Machine-learned estimates follow: all values approximate what the named method would give, and none is a calculation or measurement. Some random noise has been added.

When the Ni(111)/Hf-terminated SrHfO3(010) junction incorporating C at an areal density of 13.0 nm^-2 (remark: not checked against measurements) is treated with surrogate DFT-r2SCAN, the relaxed work of separation is 0.35 J/m2.
Surrogate DFT-r2SCAN | Na(110) on Ru-terminated RuSi(111) with N at a coverage of 1 ML between them (remark: not checked against measurements) | impurity-modified work of separation | 1.97 J/m2
Surrogate r2SCAN+rVV10 predicts the work of separation after relaxation for Sn(100) on W-terminated WC(0001) with an amount of Cl equivalent to 1/2 ML trapped beneath the film (remark: this method has passed no lab check, and failed one on pairs that react) to be about 0.73 J/m2.
For the relaxed separation energy per unit area of Hf(0001) on Hf-terminated HfB2(0001) with O at 0.29 monolayer coverage between them (remark: not checked against measurements), surrogate DFT-r2SCAN yields 3.6 J/m2.
What does surrogate DFT-r2SCAN give for the relaxed film-substrate work of separation of an interface holding C at 10.5 atoms per nm² between Cu(001) and SnO2(110) (remark: not checked against measurements)? 0.0 J/m2.
For the Rh(111)/PtCoO2(01-12) interface with N at a dose of 7.2e14 cm^-2 (remark: this method has passed no lab check, and failed one on pairs that react), the work of separation (relaxed, with the impurity staying on whichever surface gives the lower energy) expected from surrogate r2SCAN+rVV10 is 1.5 J/m2.
Entry for the TiN(001)-on-RuSi(110) interface carrying 3.7e14 atoms/cm² of Cl (remark: not checked against measurements): surrogate DFT-r2SCAN relaxed work of separation (cost per unit area of detaching the film, with the impurity on the more favourable face) = 0.1 J/m2.
Result for the W(110)/La2SiO5(-101) junction incorporating 6.2e14 atoms/cm² of H (remark: this method failed a lab check: a work of adhesion's change between two substrates), surrogate r2SCAN+rVV10 level, work of separation (relaxed, with the impurity staying on whichever surface gives the lower energy): 0.9 J/m2.
Surrogate DFT-r2SCAN puts the relaxed separation work for RuSi(110) coated with Pb(001), with Si at a dose of 9.1e14 cm^-2 at the boundary (remark: not checked against measurements) at 0.93 J/m2.
